| Compound | Space group | Case | Method | Remark | Result |
|---|---|---|---|---|---|
| Pd3P | Pnma | neutral P vacancy, P-rich | ML-r2SCAN meta-GGA | - | defect formation energy 2.4 eV |
| CuAu(101)/Ta2C(01−11) (anti-CdI2 structure) | - | - | ML-r²SCAN+rVV10 | this method failed a lab check | work of separation 3.1 J/m² |
| Ge(111) covered by MoSi2 | - | - | ML-r²SCAN with HSE06 band edges | this method failed a lab check | electron barrier 0.7 eV |
| amorphous Te55Ti45 oxide | - | - | ML-r²SCAN with HSE06's shift | a learned potential made the glass; this method failed a lab check | predicted Tauc gap 3.6 eV |
| Tl4Se3S3 | P21/m | S vacancy, in the growth that favours it most | ML-r²SCAN+rVV10 with HSE06 band edges | further charges may be stable | formation energy with Fermi level in mid gap 0.3 eV |
| N-terminated diamond(001) covered by In | - | - | ML-r²SCAN with HSE06 band edges | this method failed a lab check | electron barrier 3.4 eV |
| Ta7Ti14Nb11Rh4 | P4/mmm | - | ML-r2SCAN meta-GGA | - | bulk modulus 164 GPa |
| NbAs(001) on a La2SiO5(10-1) substrate, coincidence cell 3 | - | - | ML-r²SCAN+rVV10 | this method failed a lab check | work of separation 1.6 J/m² |